Machine-learning estimates, not calculations

formula; system; functional; remark; E(2+/+) - E_VBM [eV]
monoclinic hafnium oxide; copper–tantalum defect pair (Cu_{i}–Ta_{Hf}); estimated HSE06; shallow levels aren't counted; 4.17